Crystal & Method & Remark & Estimated gap without tail states [eV] \\
\hline
amorphous Ge54Si19S15Te12 & ML-HSE06 & a learned potential made the glass & 1.58 \\
amorphous Se-Ge-Ga (42 at.% Ge and 7 at.% Ga, balance Se) & ML-HSE06 & a learned potential made the glass & 1.90 \\